Estimates for ideal, clean interfaces

P63/mmc BaAgSb(10-10) on P-3m1 PtS2(0001)
functional: ML-estimated r²SCAN+rVV10
work of separation: 0.78 J/m²

TiAl (101) on top of N-terminated Ti3AlN (001)
functional: ML-estimated r²SCAN+rVV10
remark: this method has passed no lab check, and failed one on pairs that react
work of separation: 3.07 J/m²

monoclinic TaSe3 (001)/cubic GaSb (110) junction
functional: ML-estimated r²SCAN+rVV10
remark: this method failed a lab check: work of separation
work of separation: 0.41 J/m²

tetragonal Nb5Si3 (110)/Co2Si-type Ni2Ge (100) junction
functional: ML-estimated r²SCAN+rVV10
work of separation: 4.05 J/m²

monoclinic TaTe2 (20-1)/hexagonal Hf (10-11) junction
functional: ML-estimated r²SCAN+rVV10
work of separation: 2.04 J/m²

Al (111) on top of RhSi (110)
functional: ML-estimated r²SCAN+rVV10
remark: this method has passed no lab check, and failed one on pairs that react
work of separation: 2.26 J/m²

tetragonal RbN3 (101)/hexagonal AlN (10-10) junction
functional: ML-estimated r²SCAN+rVV10
work of separation: 0.93 J/m²

GdFeO3-type SrRuO3 (010)/monoclinic HfTe3 (001) junction
functional: ML-estimated r²SCAN+rVV10
work of separation: 0.91 J/m²